Formula & Space group & Case & Functional & VBM depth below vacuum [eV] \\
\hline
AmFrF$_6$(10$\bar{1}$0) & No. 148 & from the bulk band edges & ML-r²SCAN & 8.2 \\
Rb2Te5 & C2/m & (11-6) surface, from the bulk band edges & ML-r²SCAN & 4.1 \\